compound & symmetry & functional & static relative permittivity \\
\hline
SrFe2Sb2(PO4)6 & R-3, #148 & ML-r²SCAN+U and HSE06 & 9.0 \\
Sr2AmZrO6 & P4/mmm, #123 & ML-r2SCAN meta-GGA & 49.3 \\
U6As4Br20O9F6 & I41/amd & ML-r²SCAN and r²SCAN+rVV10 & 8.9 \\
SrWO4 (strontium tungstate) & I41/a, #88 & ML-r2SCAN meta-GGA & 8.9 \\
InMo4Se8 & F-43m, #216 & ML-r²SCAN and HSE06 & 11.9 \\
MgV2CoCO7 & P21/c & ML-r²SCAN+U+rVV10 and HSE06 & 9.4 \\
LiBiSe2 & Fd-3m & ML-r2SCAN meta-GGA & 106 \\
Co16GeTe3As2O29 & P-1 & ML-r²SCAN+U and HSE06 & 10.4 \\
Zr2ScTe6Au3 & P-1, #2 & ML-r2SCAN meta-GGA & 26.7 \\
NiMoO3(FO3)·H2O & P-1, #2 & ML-r²SCAN+U and HSE06 & 7.2 \\
H5C4N5O2 & P3m1, #156 & ML-r2SCAN meta-GGA & 4.22 \\
BaLiScTe3 & I4mm, #107 & ML-r²SCAN and r²SCAN+rVV10 & 19.5 \\